Output of a DFT surrogate for materials that may not exist

Calculations on Au2Rb7CsO in Pm, #6 with ML-r2SCAN yield an estimated band gap of 0.0 eV.